Machine-learning estimates for real and hypothetical materials:

Q: What does ML-r²SCAN give for barium iridium nitride (Ba3IrN3) in P63/m?
A: The direction-averaged coefficient of linear thermal expansion (CLTE) at room temperature is 13 ppm/°C.

Task: estimate the ML-r²SCAN result for magnesium vanadium oxide (MgV2O6) in P21/c.
Answer: effective mass of a hole (m*h) 4 mₑ

Q: What does ML-r²SCAN give for a single Al ↔ Ni site swap in magnesium nickel aluminum oxide (Mg3NiAl2O) in Fd-3m (charge: 0)?
A: The antisite pair formation energy (nearby sites) is 1.7 eV.

Task: estimate the ML-r²SCAN result for AuSeO3 in P-1.
Answer: bulk modulus K 23 GPa

Q: What does ML-r²SCAN give for gold silver silicide (Au2Ag3Si3) in Pmmm?
A: The G is 24 GPa.

Task: estimate the ML-r2SCAN+rVV10 result for magnesium manganese telluride (MgMn4Te5) in P3m1 (remark: without LO-TO splitting).
Answer: maximum zone-center phonon frequency (no LO-TO splitting) 268 cm⁻¹

Q: What does an ML model of the study of adsorption in HSE06+D4 (starting from r2SCAN's structures) give for ordered In1.5Al0.5O3(111) in Ia-3?
A: The ΔE_ads of O (HSE06-D4) is 2.9 eV.

Q: What does ML-r²SCAN give for sodium manganese selenide (Na6MnSe4) in P63mc?
A: The ion-clamped dielectric constant (r²SCAN) is 4.0.

Q: What does ML-r2SCAN+rVV10 give for pyrochlore La2Zr2O7(110)/bcc W(110) (remark: this method failed a lab check)?
A: The W_sep is 1.4 J/m².

Q: What does ML-r2SCAN+rVV10 give for amorphous In49Sn33Ga18 oxide (remark: a learned potential made the glass)?
A: The ρ is 6.6 g cm⁻³.

Task: estimate the ML-r²SCAN result for a neutral Bi-site vacancy (V_Bi) in calcium bismuth oxide (Ca2Bi2O7) in Imma (μ_Bi at the Bi-rich limit).
Answer: formation energy E_f 7.8 eV

Q: What does ML-HSE give for Mg5Au2Ga in Pbam?
A: The predicted VBM–CBM gap is 0.0 eV.